Cu2Pt8Mn [No. 12] was studied in ML-r2SCAN, quasi-harmonic to first order, where its mean linear thermal expansion coefficient at 300 K from r2SCAN equals 9.9 ppm/K.
CoNaGe2O6 [No. 167] was studied in ML-r2SCAN, quasi-harmonic to first order, where its mean linear thermal expansion coefficient at 300 K from r2SCAN equals 8.7 ppm/K.
Within ML-r2SCAN, quasi-harmonic to first order, CoHfSi [No. 62] is found to have a mean linear thermal expansion coefficient at 300 K from r2SCAN of 7.9 ppm/K.
Sc2Sb4AsS4 [No. 63] was studied in ML-DFT (r2SCAN), where its average linear thermal expansivity at T = 300 K equals 14.1 ppm/K.
Within ML-DFT (r2SCAN), Sr3CdPtO6 [R-3c] is found to have an average linear thermal expansivity at T = 300 K of 11.7 ppm/K.
Y2AsN3 [Cmc21] was studied in ML-DFT (r2SCAN), where its average linear thermal expansivity at T = 300 K equals 7.0 ppm/K.
Within ML-DFT (r2SCAN), MoBeN2 [No. 155] is found to have an average linear thermal expansivity at T = 300 K of 5.0 ppm/K.
Within ML-r2SCAN, quasi-harmonic to first order, W3Ga2N6 [No. 193] is found to have a mean linear thermal expansion coefficient at 300 K from r2SCAN of 5.5 ppm/K.
Nb6FeSn [Pm-3] was studied in ML-DFT (r2SCAN), where its average linear thermal expansivity at T = 300 K equals 7.5 ppm/K.
Within ML-r2SCAN, quasi-harmonic to first order, Th2O2As [No. 15] is found to have a mean linear thermal expansion coefficient at 300 K from r2SCAN of 8.4 ppm/K.
Within ML-r2SCAN, quasi-harmonic to first order, GaRh2V3O12 [P-1] is found to have a mean linear thermal expansion coefficient at 300 K from r2SCAN of 4.3 ppm/K.
Within ML-DFT (r2SCAN), In2Y [No. 25] is found to have an average linear thermal expansivity at T = 300 K of 14.8 ppm/K.